Properties predicted by machine learning (not simulated directly)

Calculations on amorphous Sn61In20Au19 oxide with ML-DFT-r2SCAN (remark: a learned potential made the glass) yield a low-frequency dielectric constant of 15.